ML-HSE06 predicts that AgMgAsO4 (I-4) has a predicted bandgap energy of 3.5 eV. ML-HSE06 gives KNaLaAg(BS3)2 (P21/c) a predicted bandgap energy of 3.2 eV. ML-DD-r2SCANH with spin-orbit coupling gives SnGe₃Se₄ (Pm, monoclinic) a predicted bandgap energy of 1.2 eV. ML-HSE06 gives La₂Bi₃Rh₄Au (R-3m, rhombohedral) a predicted bandgap energy of 0.0 eV. ML-HSE06 gives Bi(TeO₃)Cl (Pnma, orthorhombic) a predicted bandgap energy of 4.5 eV. ML-G0W0 with spin-orbit coupling gives AgCdGaSe₃ (C222₁, orthorhombic) a predicted bandgap energy of 1.4 eV. ML-HSE06 predicts that CuGe(BO₃)₂ (R-3, rhombohedral) has a predicted bandgap energy of 3.9 eV. ML-HSE06 predicts that Ag₆Si₂S₇ (I-42d, tetragonal) has a predicted bandgap energy of 2.1 eV. ML-DD-r2SCANH with spin-orbit coupling gives Sc₂SnO₅ (C2/c, monoclinic) a predicted bandgap energy of 6.5 eV. ML-DD-r2SCANH predicts that Si₂TeWO₁₀ (P-42c, tetragonal) has a predicted bandgap energy of 5.9 eV. ML-HSE06 predicts that MoAsO₄ (P-42₁m, tetragonal) has a predicted bandgap energy of 1.7 eV. ML-HSE06 predicts that BaIrInGe (P4/nmm, tetragonal) has a predicted bandgap energy of 0.0 eV.